Estimated by a model fitted to DFT

GaAs, lanthanum–nitrogen defect pair (La_Ga–N_i) by estimated DFT-HSE06 => complex binding energy (positive if bound) for La_Ga^{0} + N_i^{0} ⇌ (La_Ga–N_i)^{0} 0.3 eV